| Crystal | Symmetry | Case | Method | Remark | Result |
|---|---|---|---|---|---|
| Na(H2)(SH) | Pmc21, orthorhombic | - | ML-r2SCAN+rVV10 | - | lattice contribution to the thermal conductivity at 300 K (directional average, single isotope per element, r2SCAN + BTE) 1.4 W m-1 K-1 |
| Cl4Bi2O9 | P-1, triclinic | - | ML-r²SCAN | without LO-TO splitting | top zone-centre optical mode 1005 cm^-1 |
| Nb0.54Ti0.27Ta0.19Ox glass | - | - | ML-r2SCAN+rVV10 | a learned potential made the glass | elastic modulus 83 GPa |
| Sc4NiSn3 | Pmm2 | - | ML-r²SCAN | - | plasma energy 2.9 eV |
| Si7GeH2N10O2 | Cm, monoclinic | Si_H–H_Si double antisite, charge: 0 | ML-r²SCAN | - | site-exchange energy for two neighboring atoms 5.8 eV |
| TbSc3Co15Cu5 | F-43m, cubic | (110) face | ML-BEEF-vdW, on RPBE's structures | - | E_ads(O) from BEEF-vdW -1.9 eV |
| Li2TeO4 | C2/c | (100) surface | ML-r²SCAN | - | ionization potential 6.5 eV |
| Ti15Sn8SiO48 | C2, monoclinic | Ti vacancy (V(Ti)) | ML-HSE | further charges may be stable | E(+1/0) - E_VBM 1.2 eV |
| Fe–Si–B–P glass (63 at.% Fe, 9 at.% Si, 13 at.% B and 15 at.% P) | - | - | ML-r²SCAN | a learned potential made the glass | density (d) 6.6 g cm⁻³ |
| junction between Ga0.75In0.25Sb and InP0.3125As0.6875 grown on InP(001) | - | - | ML-HSE06+SOC | this method failed a lab check | band offset VBM(first layer) − VBM(second layer) 1.0 eV |
| Sb–Te–Se glass (42 at.% Sb, 19 at.% Te and 39 at.% Se) | - | - | ML-r2SCAN with HSE06's shift | a learned potential made the glass; this method failed a lab check | predicted optical band gap E_g from the Tauc plot 1.0 eV |
| RuSi gate electrode on amorphous Al2O3 | - | - | ML-r²SCAN | a learned potential made the glass; this method failed a lab check | eWF 4.3 eV |